Surrogate-model predictions

2H-WS<sub>2</sub> [P6<sub>3</sub>/mmc, #194], As<sub>W</sub>–Na<sub>i</sub> by ML-HSE06 hybrid DFT => E<sub>b</sub> for p-type limit, E<sub>F</sub> = E<sub>v</sub> (positive means attraction) 0.42 eV
zincblende ZnTe, Br<sub>Te</sub>–S<sub>Te</sub> by ML-HSE06 hybrid DFT => E<sub>b</sub> for neutral pair from neutral constituents (positive means attraction) 0.15 eV